Surrogate-model predictions

| formula | theory | remark | work of separation W_sep [J/m^2] |
|---|---|---|---|
| P-6m2 MoP(0001) on Cmc21 Si2N2O(100) | ML-r²SCAN+rVV10 | this method failed a lab check: work of separation | 3.21 |
| B2 HoHg(111) deposited on CaCu5-type YCo5(11-21) | ML-r²SCAN+rVV10 | - | 3.24 |
| I4/m Nb5Se4(100) on Pm-3m AuZn(110) | ML-r²SCAN+rVV10 | - | 0.72 |
| cubic TbHg(100) deposited on orthorhombic CaAg(111) | ML-r²SCAN+rVV10 | - | 1.73 |
| P63/mmc Ti(0001) on Fddd TiGe2(001) | ML-r²SCAN+rVV10 | - | 4.41 |
| P4/mmm FeNi(100) on P63/mmc BN(0001) | ML-r²SCAN+rVV10 | this method failed a lab check: work of separation | 0.37 |
| Pnnm CuSe2(101) on Fm-3m TaC(100) | ML-r²SCAN+rVV10 | - | 1.23 |
| tetragonal ScPO4(100) deposited on cubic K2PdCl6(111) | ML-r²SCAN+rVV10 | - | 0.51 |
| cubic CuCl(110) deposited on orthorhombic RuP2(010) | ML-r²SCAN+rVV10 | - | 1.41 |
| rhombohedral MgPdF6(01-12) deposited on trigonal TiS2(0001) | ML-r²SCAN+rVV10 | - | 0.25 |
| tetragonal Mo3B2(201) deposited on cubic ZnFe2O4(110) | ML-r²SCAN+rVV10 | this method failed a lab check: work of separation | 2.54 |
| I41md NbAs(001) on Pm-3m TaIr3(100) | ML-r²SCAN+rVV10 | - | 5.3 |
| 413 MAX phase AlTi4N3(0001) deposited on hexagonal WB2(10-12) | ML-r²SCAN+rVV10 | - | 5.12 |
| Pb(001) on scheelite-type SrMoO4(112) | ML-r²SCAN+rVV10 | this method failed a lab check: a work of adhesion's change between two substrates | 0.4 |
| cubic HoTe(100) deposited on tetragonal Ca4As2O(001) | ML-r²SCAN+rVV10 | this method failed a lab check: work of separation | 0.59 |
| R-3 ZnSnF6(01-12) on Pna21 ZnGeN2(010) | ML-r²SCAN+rVV10 | - | 1.44 |
| orthorhombic Pd7Se4(010) deposited on trigonal Ti3O(10-11) | ML-r²SCAN+rVV10 | - | 4.61 |
| orthorhombic CuSe2(101) deposited on tetragonal CoPt(100) | ML-r²SCAN+rVV10 | - | 2.63 |
| orthorhombic Ag2SeO4(001) deposited on trigonal Se(10-10) | ML-r²SCAN+rVV10 | - | 0.43 |
| inverse perovskite Ti3InN(111) deposited on trigonal PtSe2(0001) | ML-r²SCAN+rVV10 | - | 1.89 |
| Pnnm RuP2(010) on Aem2 Bi2TeO5(100) | ML-r²SCAN+rVV10 | - | 0.72 |
| Pnma BiF3(100) on R-3m Bi2Te2Se(0001) | ML-r²SCAN+rVV10 | - | 0.31 |
| Pm-3m TbHg(110) on Pna21 ZnCl2(010) | ML-r²SCAN+rVV10 | this method failed a lab check: work of separation | 1.5 |
| Bi(0001) on GeO2(100) (rutile structure) | ML-r²SCAN+rVV10 | this method failed a lab check: a work of adhesion's change between two substrates | 0.34 |